Formula	Symmetry	Functional	Remark	Result
La2 Ni1 Si3	P6/mmm	ML-DFT (r2SCAN)	-	free-carrier plasma frequency 2.9 eV
In0.4375Ga0.5625Sb/In0.0625Al0.4375Ga0.5Sb on InP(001)	-	ML-HSE06 with spin–orbit coupling	this method failed a lab check	valence band discontinuity ΔEv (positive if higher in the first layer) 0.3 eV